These calculated values have been blurred a little, so none is exact.

Based on approximate r2SCAN, the vacancy formation energy for Cu migration by the vacancy mechanism in Ni (Fm-3m, fcc, on Ni's site, paired with a vacancy of Ni) is estimated at 1.67 eV.
In approximate r2SCAN+rVV10 with HSE06 band edges, the band offset CBM(film) − CBM(substrate) associated with magnesium fluoride (101) (P4_2/mnm) on molybdenum disulfide (0001) (R3m) is 3.91 eV.
The value we adopt for the approximate r2SCAN with HSE06 band edges hole Schottky barrier of largely disordered Ni3Cd on top of amorphous alumina, with 2 O/nm² at the interface (remark: a learned potential made the glass; doubtful) is 3.7 eV.
The entry for the Te-for-As or Te-for-P substitution at the heterointerface of In0.5Al0.5As on (001)-oriented InP (at a coverage of 1.43 × 10¹⁴ atoms cm⁻²) records the approximate HSE06 segregation energy from bulk In0.5Al0.5As as about -0.10 eV.
Approximate HSE06 predicts the E_b (positive = bound) for neutral pair from neutral constituents for S on the As site neighboring Zn on the Ga site in zinc blende gallium arsenide (F-43m, cubic) to be about 1.9 eV.
The approximate HSE06 prediction for the E_b (positive = bound) for neutral pair from neutral constituents of Al on the Hf site neighboring Ga on the Hf site in ordered Hf0.5Zr0.5O2 (Pc, monoclinic, modeled as an ordered alloy) (remark: the host may rearrange around Al_Hf–Ga_Hf(0)) is about 1.05 eV.
Estimated E_m (3D) for S_i diffusion in fluorite-type calcium fluoride (Fm-3m, cubic, 2+ charge state) (approximate HSE06): about 1.0 eV.
Property: hole Schottky barrier; system: hafnium digermanide on a Ga2AsP (001) substrate (remark: this method failed a lab check: a barrier's change between two contacts on one III–V crystal; this method failed a lab check: a barrier's change between two nitrides or other such compounds on Si or Ge); approximate r2SCAN with HSE06 band edges value: about 0.97 eV.
The approximate HSE06 + SOC electron barrier height shift for silicon contacted by amorphous Ti0.50Si0.50 (sample 11) with As in place of Si at site 1 of plane 4 (4 neighboring Si atoms) is -0.45 eV.
When Ge on the Y site in cubic yttria is treated with approximate HSE06, the E_c − ε(+/-) is 1.78 eV.
Our approximate r2SCAN estimate of the ΔG_seg (bulk → GB) for the Pt(As) alloy at 700 K is -0.73 eV.
With approximate r2SCAN, the segregation energy from bulk Si0.5Ge0.5 for C in place of Ge or Si at the interface of Si0.5Ge0.5 on Si(001) (1.69×10¹⁴ per cm²) (remark: the alloy is an ordered stand-in) is -0.20 eV.
Question: For an interstitial fluorine atom at the interface of Al0.25Ga0.75As grown on (001)-oriented GaAs (at a coverage of 1.56 × 10¹⁴ atoms cm⁻²), what is the energy change on moving the impurity from the interior of GaAs to the interior of Al0.25Ga0.75As in approximate r2SCAN? Answer: about -0.6 eV.
For the Be-for-Ga or Be-for-In substitution at the heterointerface of In0.5Ga0.5As on (001)-oriented InP (at a coverage of 1.43 × 10¹⁴ atoms cm⁻²), the dopant energy on the Ga sublattice deep inside In0.5Ga0.5As, relative to the primary interface site expected from approximate r2SCAN is about -0.02 eV.
We report the approximate HSE06 E_b (positive = bound) for neutral pair from neutral constituents for Li on Mg's site next to interstitial H in MgO (Fm-3m) as about 6.1 eV.
Checked the approximate r2SCAN segregation energy from bulk GaAs for selenium occupying the arsenic site at the boundary between the Al0.5Ga0.5As layer and the underlying GaAs(001) (at a coverage of 1.56 × 10¹⁴ atoms cm⁻²) and got about -0.1 eV.
In the approximate r2SCAN description of the Al–vacancy pair moving on the Si sublattice in 3C-silicon carbide (F-43m, cubic, 1- charge state) (remark: The program warned of excitonic_instability at the lowest form or on the highest hop, so an electronic state may not be the lowest; At the highest saddle the closed shell isn't the lowest electronic state; If the spin changes on the way, to 2 unpaired electrons, the barrier in r2SCAN could be as low as 4.79 eV; If the spin changes on the way, to 2 unpaired electrons, the barrier in HSE06 could be as low as 5.42 eV), the highest TS energy among impurity hops is about 4.08 eV.
For Na2HgO2 (001) (I4/mmm) on zinc pyrovanadate (110) (C2/m), we find the approximate r2SCAN+rVV10 with HSE06 band edges band offset VBM(film) − VBM(substrate) to be about 2.7 eV.
